Surrogate-model predictions (not first-principles results)

Q: What does ML-HSE06 give for a native Mg interstitial (Mgᵢ) in RbMgF₃ in P6₃/mmc, #194 (remark: further charges may be stable)?
A: The (+/0) donor level above the valence band is 8.2 eV.

Task: estimate the ML-r²SCAN with HSE06 band edges result for a TiPt₃/AlN (101̄0) Schottky junction (remark: this method failed a lab check).
Answer: n-type SBH 3.0 eV

Task: estimate the ML-r2SCAN result for Mg₀.₃₄Co₀.₂₆Zr₀.₂₄Al₀.₁₆ glass (remark: a learned potential made the glass).
Answer: formation energy per atom 0.0 eV atom⁻¹

Task: estimate the ML-r²SCAN+rVV10 result for amorphous Y62Ti20Al15La3 oxide (remark: a learned potential made the glass).
Answer: mass per unit volume 4.8 g/cc

Task: estimate the ML-HSE06 result for Ba₃As₄ in Fdd2, #43.
Answer: estimated energy gap 1.0 eV

Task: estimate the ML-r²SCAN+rVV10 result for a (112̄4)-oriented surface of CaBeSi in P6₃/mmc, #194.
Answer: specific surface energy 1.3 J/m²

Q: What does ML-r2SCAN give for a single rhodium impurity atom in Nb in P6₃/mmc, #194?
A: The E_sol relative to the pure solute element is -1.1 eV.

Task: estimate the ML-r2SCAN result for Ta3Sn4Mo3Au6 in P4.
Answer: mean linear CTE at 300 K 10 10⁻⁶/K

Task: estimate the ML-r2SCAN result for a (100)-oriented surface of ScNi₄Ge in F4̄3m, #216.
Answer: specific surface energy 1.8 J/m²

Q: What does ML-r²SCAN+rVV10 give for BiYS₃ in Pnma, #62?
A: The estimated energy gap is 2.0 eV.

Q: What does ML-r²SCAN+rVV10 give for Na2Zr(OH)6 in R-3?
A: The valence-band hole effective mass is 6 m0.

Task: estimate the ML-r²SCAN+rVV10 with HSE06 band edges result for I4/mmm La2BiO2(101) on C2/c CaCo4O7(110) (remark: this method failed a lab check).
Answer: n-type SBH 0.8 eV

Task: estimate the ML-r2SCAN result for Np₆Nb₅V₅Si₁₆ in P4₂/mmc, #131.
Answer: estimated energy gap 0.0 eV

Task: estimate the ML-r2SCAN result for Li₂TlSb in Fm3̄m, #225.
Answer: conduction-band effective mass 0.15 m0

Task: estimate the ML-r²SCAN+rVV10 result for Cd9Te6Br2Cl4 in I4/mmm.
Answer: conduction-band effective mass 0.25 m0

Task: estimate the ML-r²SCAN with HSE06 band edges result for a La₂Sn₅/BeTe (001) Schottky junction (remark: this method failed a lab check).
Answer: n-type SBH 1.5 eV